Surrogate-model predictions

- rock-salt MgO, nearest-neighbor pair of a beryllium interstitial and a V_O vacancy: surrogate HSE06 binding energy with the Fermi level at the valence band's top -1.57 eV
- diamond cubic Si, Fe at an interstitial site with an interstitial Cl atom as its nearest neighbour: ML-predicted HSE06 association energy for Cl_i(+1) + Fe_i(+1) → Cl_i–Fe_i(+2) 0.01 eV